Estimates for ideal, clean interfaces

| Compound | Functional | Remark | Work of separation [J/m²] |
|---|---|---|---|
| hexagonal K3As(0001) grown on trigonal ZrSe2(0001) | estimated r2SCAN+rVV10 | - | 0.61 |
| cubic TaIr3(111) grown on cubic RbF(100) | estimated r2SCAN+rVV10 | this method failed a lab check: work of separation | 0.55 |
| I4/mmm TiH2(112) on Fm-3m TiN(100) | estimated r2SCAN+rVV10 | - | 2.68 |
| orthorhombic BaAg2(112) grown on orthorhombic Ni2Si(001) | estimated r2SCAN+rVV10 | - | 2.24 |
| Pm-3m PrHg(110) on P-6m2 TaN(10-10) | estimated r2SCAN+rVV10 | - | 2.12 |
| Pa-3 PdAs2(111) on I4/mmm La2O2Te(102) | estimated r2SCAN+rVV10 | this method failed a lab check: work of separation | 0.94 |
| tetragonal V5Si3(100) grown on cubic AgI(100) | estimated r2SCAN+rVV10 | this method failed a lab check: work of separation | 2.09 |
| tetragonal Ni3P(110) grown on cubic Na(110) | estimated r2SCAN+rVV10 | - | 1.44 |
| rhombohedral LiNbO3(11-20) grown on trigonal BaMg2Bi2(0001) | estimated r2SCAN+rVV10 | - | 0.99 |
| Al(111)/Co-terminated CoSi(111) (FeSi structure) | estimated r2SCAN+rVV10 | this method has passed no lab check, and failed one on pairs that react | 2.69 |
| tetragonal Cu2ZnSnSe4(100) grown on tetragonal BaTiO3(100) | estimated r2SCAN+rVV10 | - | 0.42 |
| orthorhombic Pd7Se4(100) grown on hexagonal WC(10-11) | estimated r2SCAN+rVV10 | - | 3.12 |
| Pm-3m CoAl(110) on R-3m Ca2PI(10-14) | estimated r2SCAN+rVV10 | this method failed a lab check: work of separation | 1.14 |
| trigonal AlPO4(10-10) grown on rhombohedral Ga2O3(01-12) | estimated r2SCAN+rVV10 | - | 1.06 |
| cubic UO3(110) grown on tetragonal AcOBr(001) | estimated r2SCAN+rVV10 | - | 0.9 |
| cubic VRh3(111) grown on cubic ScNi2(111) | estimated r2SCAN+rVV10 | - | 4.6 |